Machine-learning estimates, not calculations

ScAl3(111)/Ta2Ni(110) junction by ML-predicted r²SCAN+rVV10 -> work of interfacial separation 4.51 J/m²
Mo3Si(100)/MgPd(110) junction by ML-predicted r²SCAN+rVV10 -> work of interfacial separation 2.82 J/m²